## Fe–Zr–B metallic glass (76 at.% Fe, 11 at.% Zr and 13 at.% B)
ML-DFT (r2SCAN) results
remark: a learned potential made the glass
density: 7.33 g/cm³